Estimated by a model fitted to DFT

cubic Nb$_3$Ge(111)/hexagonal Ho(10-11) by surrogate r²SCAN+rVV10 -> separation work 3.23 J/m^2
hexagonal Sr(10-10)/tetragonal YB$_4$(001) by surrogate r²SCAN+rVV10 -> separation work 3.48 J/m^2
C2/m MgV2O6(001) on C2/c BiVO4(11-1) by surrogate r²SCAN+rVV10 -> separation work 0.73 J/m^2
Ru(0001) on B-terminated ScB$_2$(0001) by surrogate r²SCAN+rVV10 (remark: this method has passed no lab check, and failed one on pairs that react) -> ideal work of separation (W$_{sep}$) 5.86 J/m^2
hexagonal MoTe$_2$(0001)/trigonal Ge$_2$Sb$_2$Te$_5$(0001) by surrogate r²SCAN+rVV10 -> separation work 0.26 J/m^2
cubic VIr$_3$(111)/trigonal PtTe$_2$(0001) by surrogate r²SCAN+rVV10 -> separation work 1.95 J/m^2
RuAl(110) on TiB(101) by surrogate r²SCAN+rVV10 (remark: this method has passed no lab check, and failed one on pairs that react) -> ideal work of separation (W$_{sep}$) 4.02 J/m^2
tetragonal ZrH$_2$(101)/tetragonal ZnSiAs$_2$(100) by surrogate r²SCAN+rVV10 (remark: this method failed a lab check: work of separation) -> separation work 1.41 J/m^2
cubic Rh(111)/cubic CdF$_2$(111) by surrogate r²SCAN+rVV10 (remark: this method failed a lab check: work of separation) -> separation work 0.91 J/m^2
cubic Pd(100)/monoclinic CuAl(11-2) by surrogate r²SCAN+rVV10 -> separation work 4.27 J/m^2
P6322 Ni3N(0001) on Pm-3m MgPd(110) by surrogate r²SCAN+rVV10 -> separation work 3.47 J/m^2
cubic MgPd(100)/cubic ZnAl$_2$O$_4$(110) by surrogate r²SCAN+rVV10 (remark: this method failed a lab check: work of separation) -> separation work 1.62 J/m^2
orthorhombic LaRh(001)/tetragonal MgH$_2$(110) by surrogate r²SCAN+rVV10 (remark: this method failed a lab check: work of separation) -> separation work 1.39 J/m^2
Mo(110) on brookite-type TiO$_2$(001) by surrogate r²SCAN+rVV10 (remark: this method failed a lab check: a work of adhesion's change between two substrates) -> ideal work of separation (W$_{sep}$) 2.27 J/m^2
hexagonal YGa$_2$(0001)/cubic CoAl(100) by surrogate r²SCAN+rVV10 -> separation work 4.72 J/m^2
hexagonal Co(10-10)/hexagonal Mg(10-11) by surrogate r²SCAN+rVV10 -> separation work 2.73 J/m^2
cubic YRh$_2$(110)/orthorhombic Cu$_3$Al(100) by surrogate r²SCAN+rVV10 -> separation work 3.2 J/m^2
cubic Ni(100)/tetragonal HfSiO$_4$(110) by surrogate r²SCAN+rVV10 (remark: this method failed a lab check: work of separation) -> separation work 1.21 J/m^2
Pm-3m SrHg(100) on I4mm BaSrTi2O6(110) [perovskite (100)] by surrogate r²SCAN+rVV10 (remark: this method failed a lab check: work of separation) -> separation work 2.75 J/m^2
cubic GaSb(100)/orthorhombic Sc$_2$S$_3$(001) by surrogate r²SCAN+rVV10 -> separation work 0.63 J/m^2
cubic MgAg(110)/TiO$_2$(110) [P4$_2$/mnm] by surrogate r²SCAN+rVV10 (remark: this method failed a lab check: work of separation) -> separation work 1.49 J/m^2
cubic Ag$_3$PO$_4$(100)/orthorhombic Ag$_2$SO$_4$(011) by surrogate r²SCAN+rVV10 -> separation work 0.85 J/m^2
Im-3m Cr(100) on P63/mmc AuSn(10-11) by surrogate r²SCAN+rVV10 -> separation work 2.7 J/m^2
cubic MgO(100)/rhombohedral Sb$_2$Te$_2$Se(0001) by surrogate r²SCAN+rVV10 -> separation work 0.29 J/m^2